Predictions of a model fitted to DFT for possibly hypothetical materials (not calculations).

With ML-r2SCAN with HSE06 band edges, we obtain for Ag<sub>3</sub>Sb/AlGaN<sub>2</sub> (000-1) (remark: this method failed a lab check) an electron barrier of 3.1 eV.

Calculations on ditantalum silicide/β-Ga<sub>2</sub>O<sub>3</sub> (100) with ML-r2SCAN with HSE06 band edges (remark: this method failed a lab check) yield an electron barrier of 0.3 eV.

With ML-r2SCAN with HSE06 band edges, we obtain for Ca<sub>5</sub>Ge<sub>3</sub>/germanium (100) (remark: this method failed a lab check) an electron barrier of 0.5 eV.

Calculations on Sm on ZnO(10-10) with ML-r2SCAN with HSE06 band edges (remark: this method failed a lab check; 4f levels left out) yield an electron barrier of -0.2 eV.

With ML-r2SCAN with HSE06 band edges, we obtain for yttrium dodecaboride/3C-SiC (100) (remark: this method failed a lab check) an electron barrier of 0.5 eV.

Calculations on PdCoO<sub>2</sub>/aluminum nitride (000-1) with ML-r2SCAN with HSE06 band edges (remark: this method failed a lab check) yield an electron barrier of 4.2 eV.

With ML-r2SCAN with HSE06 band edges, we obtain for Ti<sub>2</sub>Ga/germanium (110) (remark: this method failed a lab check) an electron barrier of 0.5 eV.

With ML-r2SCAN with HSE06 band edges, we obtain for LaNi<sub>3</sub>/N-terminated diamond (100) (remark: this method failed a lab check) an electron barrier of 3.4 eV.

With ML-r2SCAN with HSE06 band edges, we obtain for MoNi3 on AlGaAs2(110) (remark: this method failed a lab check) an electron barrier of 0.8 eV.

With ML-r2SCAN with HSE06 band edges, we obtain for ZrGe on 4H-SiC(000-1) (remark: this method failed a lab check) an electron barrier of 1.2 eV.

With ML-r2SCAN with HSE06 band edges, we obtain for LaIr<sub>5</sub>/germanium (100) (remark: this method failed a lab check) an electron barrier of 0.5 eV.

Calculations on divanadium carbide/3C-SiC (100) with ML-r2SCAN with HSE06 band edges (remark: this method failed a lab check) yield an electron barrier of 0.4 eV.

Calculations on zirconium disilicide/AlGaN<sub>2</sub> (0001) with ML-r2SCAN with HSE06 band edges (remark: this method failed a lab check) yield an electron barrier of 1.1 eV.

Calculations on TaMoN on AlGaN2(0001) with ML-r2SCAN with HSE06 band edges (remark: this method failed a lab check) yield an electron barrier of 1.4 eV.

Calculations on ErH2 on Ga2AsSb(001) with ML-r2SCAN with HSE06 band edges (remark: this method failed a lab check; 4f levels left out) yield an electron barrier of -0.1 eV.

With ML-r2SCAN with HSE06 band edges, we obtain for ScRh/boron arsenide (001) (remark: this method failed a lab check) an electron barrier of 1.1 eV.

Calculations on gadolinium hexaboride/β-Ga<sub>2</sub>O<sub>3</sub> (100) with ML-r2SCAN with HSE06 band edges (remark: this method failed a lab check; 4f levels left out) yield an electron barrier of 0.1 eV.

Calculations on CaAu<sub>5</sub>/SiGe (100) with ML-r2SCAN with HSE06 band edges (remark: this method failed a lab check) yield an electron barrier of 0.6 eV.

Calculations on Nb<sub>3</sub>In/aluminum antimonide (110) with ML-r2SCAN with HSE06 band edges (remark: this method failed a lab check) yield an electron barrier of 0.9 eV.

Calculations on Nb<sub>3</sub>Pb/α-Ga<sub>2</sub>O<sub>3</sub> (0001) with ML-r2SCAN with HSE06 band edges (remark: this method failed a lab check) yield an electron barrier of 0.7 eV.

With ML-r2SCAN with HSE06 band edges, we obtain for HfIr<sub>3</sub>/c-BN (001) (remark: this method failed a lab check) an electron barrier of 3.6 eV.

With ML-r2SCAN with HSE06 band edges, we obtain for TaV<sub>2</sub>/aluminum nitride (0001) (remark: this method failed a lab check) an electron barrier of 2.9 eV.

With ML-r2SCAN with HSE06 band edges, we obtain for Cu2Sb on diamond(001) (remark: this method failed a lab check) an electron barrier of 4.5 eV.

With ML-r2SCAN with HSE06 band edges, we obtain for Sc3RuC4 on Ge(001) (remark: this method failed a lab check) an electron barrier of 0.3 eV.

Calculations on AuCu<sub>3</sub>/SiGe (110) with ML-r2SCAN with HSE06 band edges (remark: this method failed a lab check) yield an electron barrier of 0.7 eV.

With ML-r2SCAN with HSE06 band edges, we obtain for LaSe on SiGe(110) (remark: this method failed a lab check) an electron barrier of 0.9 eV.

With ML-r2SCAN with HSE06 band edges, we obtain for Hf5Ga3 on β-Ga2O3(010) (remark: this method failed a lab check) an electron barrier of 0.1 eV.

With ML-r2SCAN with HSE06 band edges, we obtain for AuCu3 on Ge(110) (remark: this method failed a lab check) an electron barrier of 0.6 eV.

With ML-r2SCAN with HSE06 band edges, we obtain for Pt7Cu on AlGaN2(10-10) (remark: this method failed a lab check) an electron barrier of 2.3 eV.

Calculations on HfOs on Ge(001) with ML-r2SCAN with HSE06 band edges (remark: this method failed a lab check) yield an electron barrier of 0.4 eV.

Calculations on Mo2B on AlP(001) with ML-r2SCAN with HSE06 band edges (remark: this method failed a lab check) yield an electron barrier of 0.7 eV.

With ML-r2SCAN with HSE06 band edges, we obtain for TaRh<sub>3</sub>/SiGe (110) (remark: this method failed a lab check) an electron barrier of 0.8 eV.